ML-r²SCAN+rVV10 gives a RuB2 (110)/RbF (100) junction (remark: this method failed a lab check) an interfacial work of separation of 0.3 J m⁻².
ML-r²SCAN+rVV10 predicts that R-3m BaTiF6(01-12) on I-42d ZnSiAs2(101), fit 2 (remark: this method failed a lab check) has an interfacial work of separation of 0.3 J m⁻².
ML-r²SCAN+rVV10 predicts that a TiN (100)/BaAu2P4 (001) junction (remark: this method failed a lab check) has an interfacial work of separation of 1.2 J m⁻².
ML-r²SCAN+rVV10 predicts that a RbCl (110)/CuAl2 (101) junction (remark: this method failed a lab check) has an interfacial work of separation of 0.5 J m⁻².
ML-r²SCAN+rVV10 predicts that an YAg (100)/GaAs (100) junction, coincidence cell 2 (remark: this method failed a lab check) has an interfacial work of separation of 3.0 J m⁻².
ML-r²SCAN+rVV10 predicts that Cmcm FeAl6(001) on Pm-3m ZrIr3(100) (remark: this method failed a lab check) has an interfacial work of separation of 6.1 J m⁻².
ML-r²SCAN+rVV10 gives an Ag (110)/BiTi8O7 (010) junction (remark: this method failed a lab check) an interfacial work of separation of 1.5 J m⁻².
ML-r²SCAN+rVV10 gives a Bi2MoO6 (110)/BeO (11-20) junction (remark: this method failed a lab check) an interfacial work of separation of 0.7 J m⁻².
ML-r²SCAN+rVV10 gives a HfB2 (0001)/Ru (10-11) junction (remark: this method failed a lab check) an interfacial work of separation of 6.1 J m⁻².
ML-r²SCAN+rVV10 predicts that Immm V3B4(001) on I4/mmm TiGa3(001) (remark: this method failed a lab check) has an interfacial work of separation of 4.3 J m⁻².
ML-r²SCAN+rVV10 predicts that Pm-3m ScAl3(111) on P63/mmc AlTi4N3(0001) (remark: this method failed a lab check) has an interfacial work of separation of 4.1 J m⁻².
ML-r²SCAN+rVV10 predicts that a Ti2GaN (0001)/SrSn2As2 (0001) junction (remark: this method failed a lab check) has an interfacial work of separation of 1.9 J m⁻².
ML-r²SCAN+rVV10 predicts that a ScS (100)/SrS (100) junction (remark: this method failed a lab check) has an interfacial work of separation of 0.5 J m⁻².
ML-r²SCAN+rVV10 gives an InGaP2 (112) [zincblende (110)]/cubic La (111) junction (remark: this method failed a lab check) an interfacial work of separation of 2.4 J m⁻².
ML-r²SCAN+rVV10 gives P-3m1 MgBr2(0001) on P42/nmc Zn3P2(100), fit 2 (remark: this method failed a lab check) an interfacial work of separation of 0.2 J m⁻².
ML-r²SCAN+rVV10 gives a V2AlC (0001)/PdGa (110) junction (remark: this method failed a lab check) an interfacial work of separation of 4.0 J m⁻².
ML-r²SCAN+rVV10 gives a ZrSi (010)/MnGa (001) junction (remark: this method failed a lab check) an interfacial work of separation of 3.4 J m⁻².
ML-r²SCAN+rVV10 predicts that I41md NbAs(001) on Fd-3m MgAl2O4(111) (remark: this method failed a lab check) has an interfacial work of separation of 2.8 J m⁻².
ML-r²SCAN+rVV10 predicts that a Cu2CdSiTe4 (001)/MgTe (10-10) junction (remark: this method failed a lab check) has an interfacial work of separation of 0.5 J m⁻².
ML-r²SCAN+rVV10 gives a Ba2NF (10-14)/SrZn2P2 (0001) junction (remark: this method failed a lab check) an interfacial work of separation of 1.2 J m⁻².
ML-r²SCAN+rVV10 predicts that Fm-3m Rh(111) on P63/mmc WSe2(0001) (remark: this method failed a lab check) has an interfacial work of separation of 1.3 J m⁻².
ML-r²SCAN+rVV10 predicts that a LaGa2 (0001)/YMg (110) junction (remark: this method failed a lab check) has an interfacial work of separation of 2.6 J m⁻².
ML-r²SCAN+rVV10 predicts that a Pt (111)/SrAg5 (0001) junction (remark: this method failed a lab check) has an interfacial work of separation of 3.2 J m⁻².
ML-r²SCAN+rVV10 predicts that a KCl (100)/SiC (111)B [F-43m] junction (remark: this method failed a lab check) has an interfacial work of separation of 0.6 J m⁻².